Values estimated by a neural network (not simulated directly).

compound & space group & case & theory & remark & result \\
\hline
Ba2Co3Cu3Ag4Au4O24 & Im-3 & - & ML-r2SCAN+U & - & estimated band-gap energy (incl. SOC) 0.0 eV \\
FeInZr & P4/mmm & - & ML-r2SCAN+rVV10 & - & ρλ 18 ×10⁻¹⁶ Ω m² \\
Sr3ZnIn & Cmcm & - & ML-DFT-r2SCAN & - & magnetic moment 0.00 Bohr magnetons per atom \\
YPoSBr4 & P-1 & temperature: 300 K & ML-r2SCAN+rVV10 & - & Λ_median of heat-carrying phonons 10 nm \\
Sc2PIrAl4 & Amm2 & - & ML-DFT-r2SCAN & - & volume-normalized absorption cross section of a small nanosphere in water (400–700 nm) 15 μm²/μm³ \\
Na4ZnP2 & R-3m & - & ML-r2SCAN+rVV10 & - & estimated band-gap energy (incl. SOC) 1.2 eV \\
BiSb3S6 & P21/m & - & ML-r2SCAN and r2SCAN+rVV10 & - & electronic polarizability volume 47 Å³ per formula unit \\
K3Rb2AuBi2 & R-3m & - & ML-r2SCAN shifted to the HSE06 gap + spin-orbit coupling & - & ordinary refractive index at 589 nm 3.0 \\
Mg3Zn & P4/mmm & - & ML-DFT-r2SCAN & - & calculated density 2.8 g/cm³ \\
C14H10MnN6O4 & Cc & - & ML-r2SCAN+rVV10 & - & DFT+SOC formation energy -0.2 eV per atom \\
Cs2Be2AsP & Cm & - & ML-r2SCAN shifted to the HSE06 gap & - & refractive index along the c axis at 589 nm 2.5 \\
K3TlGa2Br6 & C2/m & - & ML-r2SCAN+rVV10 & - & estimated SOC-corrected minimum direct gap 3.2 eV \\
Rb3Ca2TaSe6 & C2/m & - & ML-r2SCAN+rVV10 shifted to the HSE06 gap & - & index of refraction at 589 nm 2.8 \\
RbKF2 & P63/mmc & - & ML-r2SCAN + spin-orbit coupling & - & conduction-band spin-splitting constant α 0.000 eV Å \\
YCdB5O10 & P21/c & - & ML-DFT-r2SCAN & - & average volume per atom 9.5 Å3/atom \\
Cs2KAgO2 & Pnnm & - & ML-r2SCAN+rVV10 & - & energy offset of the second conduction band from the first 0.1 eV \\
double perovskite Cs2NaErCl6 & - & boron atom occupying a chlorine lattice site, at the chemical potential limit most favorable to the defect & ML-r2SCAN+rVV10 with HSE06 band edges & further charges may be stable & E_f(q = +1, E_F = E_VBM) 0.9 eV \\
amorphous Si51Ge33Co16 oxide & - & - & ML-r2SCAN with HSE06's shift & a learned potential made the glass; this method failed a lab check & index of refraction at 633 nm 1.58 \\
Ca10AuBi6 & P-31m & - & ML-DFT-r2SCAN & - & fraction of daylight transmitted by a 10-nm-thick film 35 % \\
Sm2Mg6In3GaP10 & P63/mmc & - & ML-DFT-r2SCAN & - & hole eff. mass (ab plane) 0.5 m_e \\
Ag4VIn2 & C2/m & - & ML-DFT-r2SCAN & - & interband ε_2 at 0.5 eV 59 \\
K2OsOCl5 & I4mm & - & ML-r2SCAN+rVV10 shifted to the HSE06 gap & - & ordinary refractive index at 589 nm 2.0 \\
CsK4Rb3N8O24 & C2/c & - & ML-DFT-r2SCAN & - & dE_g/dP 1 meV/GPa \\
Ag5Pd2Zn & Pbam & - & ML-DFT-r2SCAN & - & volume-normalized absorption cross section of a small nanosphere in water (700–1350 nm) 3.9 μm²/μm³ \\